Crystal	Symmetry	Functional	Result
In4GeS4	Cc	ML-r2SCAN+rVV10 shifted to the HSE06 gap	birefringence Δn at long wavelengths 0.27
Cs3Mo4O4(AsO4)3	Cm	ML-r2SCAN+U shifted to the HSE06 gap	refractive index n (λ = 589 nm) 2.07
MnSc2GeO6	R3	ML-r2SCAN+U and HSE06	abs(dh) 3.52 pC/N
Cs2LaNdSe4	P2/m	ML-r2SCAN+rVV10	speed of sound (transverse waves) 2.00 km s⁻¹
Y5SiSnBi	Pnma	ML-r2SCAN+rVV10	crystal binding energy relative to isolated atoms 4.93 eV atom⁻¹
Rb2SrMgBi2	Pmc2_1	ML-r2SCAN+rVV10	estimated lowest direct bandgap 0.46 eV
Ta3Ti3Fe2Ir8	P21/c	ML-r2SCAN	spectral reflectance R(λ) at 633 nm 54.9 %
Zn3Rh2Ir	P-3m1	ML-r2SCAN	energy of the lowest plasmon mode 18.4 eV
CaThAs2	R-3m	ML-r2SCAN+rVV10 shifted to the HSE06 gap	optical anisotropy Δn (589 nm) 0.44
TiY4Al5	P4/mmm	ML-r2SCAN	N(EF) 0.391 per eV per atom
Hf2GaN	R-3m	ML-r2SCAN	Fermi-surface rms average of vF 6.48 ×10⁵ m/s
Y2Ta2GaMo5	P-42m	ML-r2SCAN	volume per atom 18.6 A^3/atom